* niobium silicide Nb3Si in No. 6: ML-DFT (r2SCAN) plasma frequency 2.43 eV
* rubidium niobium fluoride RbNbF in No. 129: ML-DFT (r2SCAN) plasma frequency 2.87 eV
* yttrium gallium phosphide YGaP in No. 194: ML-DFT (r2SCAN) plasma frequency 4.34 eV
* BaPtIn6 in Pmma: ML-DFT (r2SCAN) plasma frequency 3.97 eV
* HfGe in Cmcm: ML-DFT (r2SCAN) plasma frequency 3.69 eV
* LaSc7Cu5AgPd5 in No. 12: ML-DFT (r2SCAN) plasma frequency 3.00 eV
* Sc2BC2 in I4/mmm: ML-PBEsol, from the Fermi surface mean free-carrier plasma frequency ω_pl 4.03 eV
* Mg-Rh-Pt compound Mg4RhPt5 in No. 123: ML-DFT (r2SCAN) plasma frequency 5.44 eV
* Ti4Nb4Rh in I4/mmm: ML-DFT (r2SCAN) plasma frequency 3.88 eV
* Ca-Mg-Zn compound CaMg8Zn2 in No. 12: ML-DFT (r2SCAN) plasma frequency 5.12 eV
* Ca6Sc4Pd2Rh3Au in P4/n: ML-DFT (r2SCAN) plasma frequency 2.50 eV
* Cu2AsSe4 in No. 111: ML-DFT (r2SCAN) plasma frequency 2.67 eV
* LaZnSbO in No. 129: ML-DFT (r2SCAN) plasma frequency 1.18 eV
* Sr-Au-Zn compound Sr3Au3Zn8 in No. 12: ML-DFT (r2SCAN) plasma frequency 4.22 eV
* Ti-Zn-Li compound Ti2Zn2Li7 in No. 12: ML-DFT (r2SCAN) plasma frequency 2.64 eV
* Ca-Ni-Sn compound Ca2NiSn2 in No. 38: ML-DFT (r2SCAN) plasma frequency 3.58 eV
* zirconium niobium indium carbide ZrNbInC in No. 166: ML-DFT (r2SCAN) plasma frequency 3.09 eV
* KCaYZn14Rh2 in No. 44: ML-DFT (r2SCAN) plasma frequency 3.80 eV
* Pd2RhSe2 in Ibam: ML-DFT (r2SCAN) plasma frequency 3.12 eV
* Mn3VSe6 in P21/m: ML-r2SCAN+rVV10 plasma frequency 1.46 eV
* La-Ir-Rh compound La8IrRh3 in No. 21: ML-DFT (r2SCAN) plasma frequency 2.33 eV
* Zr4Al3Sb6Ru8 in No. 229: ML-DFT (r2SCAN) plasma frequency 2.08 eV
* Ta-Co-Ru-Rh compound TaCoRuRh2 in No. 63: ML-DFT (r2SCAN) plasma frequency 3.66 eV
* Zn2TiGa in F-43m: ML-DFT (r2SCAN) plasma frequency 4.52 eV
* La-Pd-Pt-Bi compound La2PdPt3Bi2 in No. 156: ML-DFT (r2SCAN) plasma frequency 3.48 eV
* CrRhAs in I4/mmm: ML-DFT (r2SCAN) plasma frequency 2.96 eV
* Pt5CuZn4 in P4/mmm: ML-DFT (r2SCAN) plasma frequency 6.92 eV
* lanthanum gallium silicide LaGa2Si2 in No. 129: ML-DFT (r2SCAN) plasma frequency 5.56 eV
* niobium hemicarbide in No. 162: ML-r2SCAN+rVV10, from the Fermi surface mean free-carrier plasma frequency ω_pl 3.19 eV
* Fe5Si2Ge7 in No. 44: ML-DFT (r2SCAN) plasma frequency 1.84 eV
* platinum silver phosphide Pt2AgP in No. 157: ML-DFT (r2SCAN) plasma frequency 4.69 eV
* Sn-Pd compound Sn3Pd2 in No. 139: ML-DFT (r2SCAN) plasma frequency 6.24 eV